Estimated by a model fitted to DFT

orthorhombic Ta5B6(010)/X1-La2SiO5(100) stack by ML-estimated r²SCAN+rVV10 (remark: this method failed a lab check: work of separation) => work of separation W_sep 1.33 J m-2
Fd-3m PrMg2(100) on I-42m Cu2CdGeTe4(001) by ML-estimated r²SCAN+rVV10 (remark: this method failed a lab check: work of separation) => work of separation W_sep 2.2 J m-2
trigonal PtSe2(0001)/hexagonal NbB2(11-20) stack by ML-estimated r²SCAN+rVV10 => work of separation W_sep 1.06 J m-2
cubic RbI(100)/cubic Cs2TeCl6(111) stack by ML-estimated r²SCAN+rVV10 => work of separation W_sep 0.17 J m-2